Learned estimates of DFT results.

Compound & Space group & System & Functional & Mean of the two principal surface stresses (tension positive) [N/m] \\
\hline
Y3NiAlS7 & P63 & (12-30) surface & ML-DFT-r2SCAN & 0.4 \\